At the ML-HSE06+SOC level, InxGa1−xP (x = 0.5)/GaAs1−xPx (x = 0.75) (substrate: GaP(001)) shows an estimated band gap Eg of In0.5Ga0.5P of 1.8 eV. According to ML-HSE06+SOC, Al0.875Ga0.125As/In0.6875Al0.3125As on CdS0.6875Se0.3125(110) has an estimated band gap Eg of Al0.875Ga0.125As of 1.5 eV. According to ML-HSE06+SOC, In0.375Al0.625P0.9375Sb0.0625/Si1−xGex (x = 0.96875) (substrate: InP(001)) has an estimated band gap Eg of In0.375Al0.625P0.9375Sb0.0625 of 1.6 eV. According to ML-HSE06+SOC, AlN/InxGa1−xN (x = 0.3125) (substrate: Al0.1875Ga0.8125N(0001)) has an estimated band gap Eg of AlN of 5.2 eV.